Properties predicted by machine learning for possibly hypothetical materials (not simulated directly)

compound  space group  method  result
N6H5BF2O2  P21/c  ML-r²SCAN+rVV10  electron effective mass m_n* (density of states) 10.1 m_0
NbSb3Br6O7  P-1, triclinic  ML-r²SCAN+rVV10 shifted to the HSE06 gap  RI at 589 nm (along c) 2.24
Tm2O2HfN2  P-3m1, trigonal  ML-r²SCAN  ab-plane hole mass 0.83 m_0
sodium scandium indium telluride (NaSc9InTe5)  Cm, monoclinic  ML-r²SCAN  mass per unit volume 4.82 g/cm^3
TlCl  Cmcm  ML-r²SCAN+rVV10 and r²SCAN  infrared intensity sum 345 km/mol
Rb2NaBiCl6  P-3m1  ML-r²SCAN+rVV10  mass per unit volume 3.35 g/cm^3
Sn3Ta5HfSr4C7  I-4m2, tetragonal  ML-r²SCAN  product of resistivity and electron mean free path along the least favourable axis 192 ×10⁻¹⁶ Ω m²
SnFrBO3  P2_13, cubic  ML-r²SCAN shifted to the HSE06 gap  absorption threshold for vertical transitions at α = 1 μm⁻¹ 4.40 eV